Surrogate-model predictions

film of tetragonal ZnGa2Te4(100) on hexagonal LaSeF(10-10) by ML-estimated r²SCAN+rVV10 => interfacial work of separation 0.31 J/m^2